Estimates, from a fitted model

# ML-estimated Debye temperature [K]; ML-estimated atomic volume Ω [Å³]; ML-estimated melting point [K]
Tl5IrGd = 150 24 1100
Zr8.1Si0.9S2 = 300 19.9 2000
Nb0.7Mo0.3B2 = 826 8.8 3100
Sn3DySbSe7 = 186 27 1100
Pb3SnN = 123 25 620